# Properties predicted by machine learning for materials that may not exist

We ran ML-r2SCAN meta-GGA on tetragonal NaAgIn2Te4 (space group I-42m) and found that its high-frequency dielectric constant ε_∞ (r2SCAN) is 7.89.
When a film of tetragonal WSi2 (110) on tetragonal MnO2 (100) is calculated with ML-r2SCAN+rVV10 (remark: this method failed a lab check), the interface separation energy is 2.77 J/m2.
We ran ML-r2SCAN meta-GGA on amorphous zirconium-silicon-boron-phosphorus (48 at.% Zr, 19 at.% Si, 19 at.% B and 14 at.% P) (remark: a learned potential made the glass) and found that its per-atom formation energy is -0.71 eV/atom.
We ran ML-HSE06 hybrid DFT on a-Si24.7Al15.1O36.1N24.1 (remark: a learned potential made the glass) and found that its predicted bandgap with tail states is 4.47 eV.
We ran ML-RPBE on cubic PtCdSn(111) surface (space group F-43m) and found that its CH3 adsorption energy (RPBE) is 0.99 eV.
We ran ML-r2SCANh on monoclinic HfZr3Mn2Ge5Pd2O21 (space group C2/c) and found that its high-frequency dielectric constant ε_∞ is 4.26.
We ran ML-r2SCAN meta-GGA on amorphous Si51Cr32Al17 oxide (remark: a learned potential made the glass) and found that its static dielectric constant ε_0 is 6.01.
We ran ML-r2SCAN meta-GGA on tetragonal CuSnWO6 (space group P4_2nm) (temperature: 300) and found that its lattice contribution to the thermal conductivity at 300 K (directional average, single isotope per element, r2SCAN + BTE) is 7.3 W m⁻¹ K⁻¹.
When monolayer GaTe on IrTe2 is calculated with ML-r2SCAN+rVV10, the unrelaxed W_sep is 0.27 J/m2.
We ran ML-r2SCAN meta-GGA on tetragonal barium tetrafluoroborate (space group P-4n2) and found that its shear modulus G is 8.7 GPa.
We ran ML-r2SCAN meta-GGA on Hf16TaGe16Pd6Ru (space group P1) and found that its predicted energy band gap is 0.00 eV.
When orthorhombic LiHgPaF8 (space group Imm2) is calculated with ML-DD-RSH-CAM with spin-orbit coupling, the predicted energy band gap is 8.50 eV.